Bi2Rb4S5 datasheet
ML-estimated melting point (typ.): 940 K